Properties predicted by machine learning for possibly hypothetical materials (not first-principles results).

1. SiGe6Te8 (space group No. 127): ML-DFT-HSE06 predicted band-gap energy 0.0 eV
2. SrCrO4 (space group No. 62): ML-HSE06 with spin-orbit coupling predicted band-gap energy 4.2 eV
3. SrAg2(CO3)2 (space group No. 147): ML-DFT-HSE06 predicted band-gap energy 3.8 eV
4. Rb4Mg3As2S2 (space group P2): ML-HSE06+D3 predicted band-gap energy 2.1 eV
5. Rb6NpO6 (space group R-3): ML-DFT-HSE06 predicted band-gap energy 3.6 eV
6. NaSrSiPd3Au5 (space group No. 157): ML-DFT-HSE06 predicted band-gap energy 0.0 eV
7. Ca5(AsO4)3Cl (space group No. 176): ML-DFT-HSE06 predicted band-gap energy 6.0 eV
8. CaCu11Zn12Se24 (space group Pm): ML-HSEsol predicted band-gap energy 0.0 eV